These calculated values have been blurred a little, so none is exact

Migration of the Al_Hf–V_Hf pair in orthorhombic HfO2 (No. 29) (polar orthorhombic, q=-5) was studied in approximate r2SCAN (remark: The guest and the vacancy have formal charges of one sign, so they may repel, and be kept together only by the definition), where its barrier to migration in the [0 0 1] direction equals 2.09 eV.
The Sc_Si–V_C center in 4H-SiC was studied in approximate HSE06, where its Eb for neutral defects (positive if bound) equals 4.13 eV.
Within approximate r2SCAN, chromium diffusing interstitially in monoclinic Al2O3 (No. 12) (θ-phase, q=+3, unpaired electrons: 3) (remark: r2SCAN's barrier changed by +0.47 eV from the smaller supercell to the larger, so it may not be converged in the cell's size; In r2SCAN a form with the displaced host atom further from the guest, or the host further rearranged, lies up to 0.2 eV below the lowest compact form) is found to have a barrier to migration in the [0 1 0] direction of 1.78 eV.
The Mg_Si–P_Si center in α-quartz SiO2 (No. 154) was studied in approximate HSE06, where its Eb for (Mg_Si-P_Si)[0] formed from Mg_Si[−] + P_Si[+] (positive if bound) equals 1.87 eV.